Learned estimates of DFT results for real and hypothetical materials (not simulated directly)

ML-RPBE gives the (110) face of CdIn₂GeH₄ (Pmn2₁, #31) an energy of adsorption of OH (GGA-RPBE) of 0.3 eV. an ML model of the study of adsorption in HSE06+D4 (starting from r2SCAN's structures) predicts that the (101̄0) face of Sr₃Hf₂Ge₇Te₃O₃₀ (P3̄1c, #163) has a HSE06-D4 adsorption energy of CO of -0.8 eV. an ML model of the study of adsorption in HSE06+D4 (starting from r2SCAN's structures) gives the (211) face of Tb₂Mn₃Si₅ (P4/mnc, #128) a ΔE_C* (HSE06+D4) of 2.1 eV. an ML model of the study of adsorption in HSE06+D4 (starting from r2SCAN's structures) gives the (101̄2) face of Hf₂InB₃ (P3̄m1, #164) a ΔE_S* (HSE06+D4) of -2.8 eV. ML-RPBE predicts that the (001) face of Nd₂SiS (I4₁/amd, #141) has a DFT (RPBE) adsorption energy for C* of 2.9 eV. an ML model of the study of adsorption in HSE06+D4 (starting from r2SCAN's structures) gives the (331) face of face-centered cubic gold a ΔE_O* (HSE06+D4) of 2.6 eV. an ML model of the study of adsorption in HSE06+D4 (starting from r2SCAN's structures) predicts that the (001) face of La₃Mn₄Sb₄ (Immm, #71) has a HSE06-D4 adsorption energy of OH of -2.1 eV. ML-RPBE predicts that the (010) surface of Li3AsO4 (Pmn21) has a DFT (RPBE) adsorption energy for H* of 1.1 eV. ML-RPBE predicts that the (112) face of Mg₅Te₄O (I4̄m2, #119) has a DFT (RPBE) adsorption energy for H* of 0.5 eV. ML-RPBE predicts that the (011) face of BaTiAl₈Pt₅ (P1̄, #2) has an energy of adsorption of CO (GGA-RPBE) of -1.2 eV. an ML model of the study of adsorption in HSE06 (starting from r2SCAN's structures) predicts that the (0001) face of Sr₅Se₂O₃ (P3, #143) has a HSE06-calculated fluorine adsorption energy ΔE_F of -0.9 eV. ML-RPBE predicts that the (01-12) surface of Ca3Y6Sn4Ge15Pt11 (P3) has a DFT (RPBE) adsorption energy for H* of -0.2 eV. ML-RPBE gives the (100) face of GdY₃ (Pnma, #62) a DFT (RPBE) adsorption energy for O* of -3.5 eV. an ML model of the study of adsorption in HSE06+D4 (starting from r2SCAN's structures) gives the (110) surface of Ni2AgRh (Fm-3m) a HSE06-D4 adsorption energy of HCOO of -1.7 eV. ML-r2SCAN predicts that the (111) surface of HfIr2Cu (P4/mmm) has a H adsorption energy (r2SCAN) of -0.9 eV. ML-RPBE predicts that the (001) face of Pd₅Be₄Y (P4/mmm, #123) has a DFT (RPBE) adsorption energy for N* of -0.7 eV.